H solute in hcp Co at 550 K / ML-r²SCAN / free energy of segregation to grain boundaries -0.18 eV
Pd(Ru) alloy at 550 K / ML-r²SCAN / free energy of segregation to grain boundaries -0.17 eV
Hg in Cu at 850 K / ML-r²SCAN / free energy of segregation to grain boundaries -0.51 eV
Pd(K) alloy at 600 K / ML-r²SCAN / free energy of segregation to grain boundaries -0.96 eV
Ta(Te) alloy at 800 K / ML-r²SCAN / free energy of segregation to grain boundaries -0.93 eV
Au(Ni) alloy at 600 K / ML-r²SCAN / free energy of segregation to grain boundaries -0.17 eV
S in Ta at 750 K / ML-r²SCAN / free energy of segregation to grain boundaries -2.31 eV
Co(Si) alloy at 450 K / ML-r²SCAN / free energy of segregation to grain boundaries -0.30 eV
F in Ti at 750 K / ML-r²SCAN / free energy of segregation to grain boundaries -0.16 eV
Li solute in hcp Co at 650 K / ML-r²SCAN / free energy of segregation to grain boundaries -0.19 eV
Co(Be) alloy at 400 K / ML-r²SCAN / free energy of segregation to grain boundaries -0.34 eV
Re in Mo at 500 K / ML-r²SCAN / free energy of segregation to grain boundaries -0.33 eV